Estimates for ideal, clean interfaces

formula; functional; W_sep [J/m²]
I41md NbP(103) on P63/mmc Co(0001); estimated r²SCAN+rVV10; 3.66